Machine-learning estimates, not calculations

Crystal & Symmetry & System & Theory & Result \\
\hline
AlAs & F-43m & Au migration by the interstitial mechanism, zinc-blende, charge +1 & ML-HSE06 & migration barrier 0.46 eV \\
Si2N2O & - & C_N–V_N pair [+2], orthorhombic & ML-predicted r2SCAN & kinetic barrier to long-range diffusion 3.82 eV \\
LiTaO3 & R3c & S_O-V_O pair in the +2 charge state, rhombohedral & surrogate r2SCAN & migration enthalpy 2.03 eV \\
fluorite-type NiSi2 & - & interstitially diffusing H & ML-r2SCAN & activation energy for migration 0.51 eV \\
Al2O3 & - & As on the Al site paired with a Al vacancy in charge state -1, corundum & ML-r2SCAN & rate-limiting migration barrier 2.51 eV \\
germanium & - & interstitial Co in charge state +2 & ML-r2SCAN & migration barrier 0.4 eV \\
ZnSe & F-43m & mobile interstitial C in charge state +4, zinc-blende & surrogate r2SCAN & long-range migration barrier 1.49 eV \\
quartz-type GeO2 & - & interstitially diffusing Sb [-1] & ML-predicted HSE06 & kinetic barrier to long-range diffusion 1.17 eV \\
rhombohedral YOF & - & 0 state of Sn interstitial & surrogate r2SCAN & kinetic barrier to long-range diffusion 1.49 eV \\
α-quartz SiO2 & - & P(O) diffusing via V(O), q = +3 & ML-HSE06 & long-range migration barrier 3.58 eV \\
GaP & F-43m & O interstitial [-2], zinc-blende & ML-estimated r2SCAN & diffusion barrier 1.8 eV \\
In2O3 & - & interstitial I atom with charge -1, bixbyite & estimated r2SCAN & rate-limiting migration barrier 1.67 eV \\
Ga2O3 & C2/m & W_Ga-V_Ga pair, q = -2, β-phase & ML-predicted HSE06 & migration barrier 2.9 eV \\
wurtzite BeO & - & Cl_O + V_O complex in the +3 charge state & estimated r2SCAN & rate-limiting migration barrier 2.79 eV \\
silicon & - & interstitial Mn atom in charge state +2 & ML-r2SCAN & long-range migration barrier 0.8 eV \\
HfO2 & Pca21 & +2 state of Ru in interstitial configuration, polar orthorhombic & estimated r2SCAN & diffusion barrier 3.15 eV \\